These calculated values have been blurred a little, so none is exact

approximate r2SCAN predicts that the +2 state of interstitially diffusing Cu in ZrO2 (monoclinic, unpaired electrons: 1) has a migration enthalpy (in all three dimensions) of 2.73 eV. approximate HSE06 gives a complex of an Y atom occupying a Hf site and a H_i interstitial in monoclinic HfO2 a pair binding energy at total charge 0 of -0.02 eV. approximate HSE06 gives a complex of a Ge atom occupying an Al site and a vacancy on the Al site in α-Al2O3 (remark: Ge_Al–v_Al(-4) may not be converged; Ge_Al–v_Al can rearrange into a lower defect; v_Al can rearrange into a lower defect) a charge-conserving binding energy for Ge_Al(-1) + v_Al(-3) → Ge_Al–v_Al(-4) of -0.41 eV. approximate HSE06 gives a single Ge atom replacing C directly beside the C_i defect in diamond a binding energy (positive if they attract) (Ge_C(0) + C_i(0) → Ge_C–C_i(0)) of 1.04 eV. approximate HSE06 gives interstitial H beside Y in place of one Sn atom in litharge-type SnO a charge-conserving binding energy for Y_Sn(+1) + H_i(+1) + 2 e⁻ → Y_Sn–H_i(0) of 1.38 eV. approximate HSE06 predicts that Cd replacing a Ga atom paired with a Si_Ga substitution in wurtzite GaN has a binding energy evaluated at the valence band's top of 0.16 eV. approximate HSE06 predicts that a single F atom replacing O next to the Si monovacancy in orthorhombic Si2N2O (remark: the host may rearrange around F_O–v_Si(0); the host may rearrange around F_O(0); v_Si can rearrange into a lower defect) has a binding energy in the neutral charge state of 5.67 eV. approximate HSE06 predicts that Ni in interstitial configuration with charge 0 in SiGe, ordered as zinc blende (the real alloy is random) has a diffusion barrier (in all three dimensions) of 0.33 eV. approximate HSE06 predicts that O on C's site next to S on C's site in 4H-SiC [P63mc] has a binding energy of the pair in charge state +1 of 0.74 eV. approximate HSE06 predicts that the first-neighbour pair formed by Sr occupying one Hf site and a single Y atom replacing Hf in HfZrO4 [Pc] (an ordered alloy) (remark: the host may rearrange around Sr_Hf–Y_Hf(+2); the host may rearrange around Sr_Hf(+2)) has an energy lowering upon pairing, Sr_Hf(+2) + Y_Hf(0) → Sr_Hf–Y_Hf(+2) of 0.29 eV. approximate HSE06 predicts that the C_O-F_O pair in bixbyite In2O3 [Ia-3] has an energy of the +3/+1 transition below the conduction band bottom of 0.41 eV. approximate r2SCAN gives Br interstitial in the +1 charge state in silicon (remark: The program warned of excitonic_instability at the lowest form or on the highest hop, so an electronic state may not be the lowest; At the highest saddle the closed shell isn't the lowest electronic state; If the spin changes on the way, to 2 unpaired electrons, the barrier in r2SCAN in the smaller cell could be as low as 1.60 eV) an energy barrier for diffusion (excluding formation) (in all three dimensions) of 2.11 eV. approximate HSE06 gives Y at a site normally held by Ge as a nearest neighbour of the Si-on-Ge substitution in α-quartz GeO2 [P3121] (remark: Si_Ge–Y_Ge can rearrange into a lower defect; the host may rearrange around Si_Ge–Y_Ge(+1)) a E_C − ε(+1/0) of 4.14 eV. approximate HSE06 predicts that a nearest-neighbor pair of interstitial H and a Sn_Si substitution in α-quartz SiO2 has a thermodynamic +1/0 level above the valence band of 4.43 eV. approximate HSE06 gives one F atom in an interstitial position as a nearest neighbour of Ga substituting for Ge in germanium a stabilization energy of the pair in Ga_Ge(-1) + F_i(-1) → Ga_Ge–F_i(-2) of -0.36 eV. approximate r2SCAN predicts that Sn migration by the interstitial mechanism in InGaZnO4 [P2/m] (ordered crystalline, charge +2) (remark: r2SCAN's barrier changed by -0.48 eV from the smaller supercell to the larger, so it may not be converged in the cell's size; In r2SCAN a form with the displaced host atom further from the guest, or the host further rearranged, lies up to 0.3 eV below the lowest compact form) has a migration enthalpy (along [0 1 0]) of 1.48 eV. approximate HSE06 predicts that a complex of a B atom occupying a Ga site and S substituting for As in zinc-blende GaAs has a transition level above valence band (+1/0) of 0.73 eV. approximate r2SCAN predicts that mobile interstitial S with charge 0 in ZnSe (zinc-blende) has an activation energy for migration (in all three dimensions) of 0.31 eV. approximate r2SCAN predicts that the 0 state of Zn in interstitial configuration in bulk 2H-WS2 has a migration barrier (within the (0 0 1) plane) of 0.52 eV. approximate r2SCAN predicts that interstitial Pd diffusion in YF3 [Pnma] (orthorhombic, charge +2, unpaired electrons: 2) (remark: If the spin changes on the way, to 0 unpaired electrons, the barrier in HSE06 could be as low as 1.63 eV) has a rate-limiting migration barrier (along [0 1 0]) of 1.97 eV. approximate HSE06 predicts that a complex of C substituting for N and Si substituting for Al at nearest-neighbour separation in wurtzite AlN has a thermodynamic +1/0 level above the valence band of 1.04 eV. approximate r²SCAN gives vanadium interstitial migration in garnet Y₃Al₅O₁₂ (net charge +4, unpaired electrons: 1) (remark: In r2SCAN a form with the displaced host atom further from the guest, or the host further rearranged, lies up to 0.2 eV below the lowest compact form) an E_mig for 3D diffusion of 1.06 eV. approximate HSE06 gives the La_Hf-La_Hf pair in zircon-type HfSiO4 a stabilization energy of the pair in La_Hf(-1) + La_Hf(-1) → La_Hf–La_Hf(-2) of -0.48 eV. approximate HSE06 gives As on the B site in zinc-blende BAs a thermodynamic charge transition level (+1/0) from the valence band of 1.77 eV. approximate HSE06 predicts that a complex of F substituting for O and a vacancy left by a missing O atom at nearest-neighbour separation in bixbyite Sc2O3 has a neutral binding energy of -0.07 eV. approximate HSE06 gives the F_O-V_O complex in wurtzite BeO an energy released by the reaction F_O(+1) + v_O(+2) → F_O–v_O(+3) of -1.1 eV. approximate HSE06 predicts that substitutional Fe on the Ga site immediately neighbouring Ca occupying one Ga site in β-Ga2O3 has a E_B (neutral) of 0.83 eV. approximate HSE06 predicts that the F_O-V_Y pair in bixbyite Y2O3 (remark: the host may rearrange around F_O–v_Y(+2); the host may rearrange around v_Y(+1)) has an energy gain upon F_O(+1) + v_Y(+1) → F_O–v_Y(+2) of 0.79 eV. approximate HSE06 predicts that one C atom in place of a host Si atom as a nearest neighbour of C substituting for Si in β-Si3N4 (remark: C_Si–C_Si(-4) may not be converged; C_Si(-4) can rearrange into a lower defect; some electrons of C_Si(-4) may be the host's own; C_Si(-4) may not be converged) has an equilibrium binding energy at the conduction band's bottom of -0.31 eV. approximate HSE06 predicts that the Na-on-Zn substitution as a nearest neighbour of the Na_Zn substitutional defect in wurtzite ZnO (remark: a level of Na_Zn may be missing) has a complex binding energy, Na_Zn(-1) + Na_Zn(-1) → Na_Zn–Na_Zn(-2) of -0.07 eV.